# Output of a DFT surrogate for known or invented materials (not first-principles results)

Crystal	Symmetry	Case	Functional	Remark	Result
Fe1 Ga2 Sn1	#129	-	ML-HSE06 hybrid DFT	-	predicted bandgap energy 0.0 eV
B6 Co1 Fe3 Ni2	#152	(01-12) slab	ML-r2SCAN meta-GGA	-	surface formation energy 2.2 J m⁻²
barium monosilicide/boron arsenide (110) contact	-	-	ML-r²SCAN with HSE06 band edges	this method failed a lab check	Φ_Bn 1.4 eV
melt-quenched amorphous Mg0.64Si0.2Sc0.16O0.779N0.334	-	-	an ML model of a learned potential	-	mass density (ρ) 3.1 g cm⁻³
melt-quenched amorphous (Al2O3)0.57(Sc2O3)0.26(La2O3)0.17	-	-	ML-r²SCAN with HSE06's shift	a learned potential made the glass; this method failed a lab check	predicted Tauc optical gap 5.9 eV
Ag4 Al6 Ca1	#187	-	ML-r2SCAN meta-GGA	-	enthalpy of formation -0.1 eV/atom
Ba1 Ir1 Pt1 Si2	#148	-	ML-r2SCAN meta-GGA	-	bare plasma frequency ω_pl 3.1 eV
melt-quenched amorphous Ge18As15Se67	-	-	an ML model of a learned potential	-	mass density (ρ) 4.0 g cm⁻³
ScGa/gallium antimonide (001) contact	-	-	ML-r²SCAN with HSE06 band edges	this method failed a lab check	Φ_Bn 0.3 eV
Ag2 F6 Ga1 Tl1	#148	-	ML-HSE06 hybrid DFT	-	predicted bandgap energy 4.4 eV
Ag2 K1 Np1 S4	#40	-	ML-r2SCAN meta-GGA	-	electron effective mass m* 7 m_0
K3 Se3 Sr1	#12	-	ML-r²SCAN+rVV10	-	predicted bandgap energy 1.4 eV
In1 Pd1 Pt1 Sc1	#216	(111) slab	ML-r2SCAN meta-GGA	-	surface formation energy 1.4 J m⁻²
Fm-3m SrF2(110) on R-3m Tl2O(0001)	-	-	ML-r²SCAN+rVV10	this method failed a lab check	work per unit area to separate the interface into two free surfaces 0.3 J m⁻²
Cu3Au-type HfIr3(111)/cubic barium zirconate (100) interface	-	-	ML-r²SCAN+rVV10 with HSE06 band edges	this method failed a lab check	Φ_Bn 1.4 eV
Rh1 Sn1	#221	(110) slab	ML-r²SCAN+rVV10	-	WF 4.7 eV